Surrogate-model predictions

Q: What does ML-HSE06 give for B on Si's site next to interstitial Ni in HfSiO4 (I41/amd)?
A: The binding energy (positive if they attract) (B_Si(-1) + Ni_i(0) → B_Si–Ni_i(-1)) is 0.46 eV.

Task: estimate the estimated HSE06 result for As on Ti's site next to Li on Sr's site in tetragonal SrTiO3.
Answer: binding energy with pair and constituents neutral 2.9 eV

Q: What does ML-predicted HSE06 give for Ta at a site normally held by Hf and one B atom in place of a host Zr atom side by side in HfZrO4 (Pc) (an ordered alloy)?
A: The binding energy (positive if they attract) (B_Zr(-1) + Ta_Hf(+1) → B_Zr–Ta_Hf(0)) is 0.53 eV.

Q: What does surrogate HSE06 give for substitutional chlorine on the silicon sublattice paired with scandium substituting for silicon in 4H-SiC?
A: The E_B (neutral) is 2.63 eV.

Q: What does ML-estimated HSE06 give for P at an O site next to interstitial H in wurtzite BeO (P63mc)?
A: The neutral-state association energy is 5.94 eV.

Task: estimate the surrogate HSE06 result for P occupying one Si site directly beside the Si_i defect in SiGe, ordered as zinc blende (the real alloy is random).
Answer: pair binding energy at total charge +1 0.38 eV

Task: estimate the ML-predicted HSE06 result for Ca on Ga's site next to Ge on Ga's site in wurtzite GaN.
Answer: fixed-charge binding energy (q = +1) 0.25 eV

Q: What does ML-predicted HSE06 give for interstitial Mn and the P-on-Al substitution on neighbouring sites in α-Al2O3?
A: The charge-conserving binding energy for P_Al(-4) + Mn_i(0) → P_Al–Mn_i(-4) is 2.45 eV.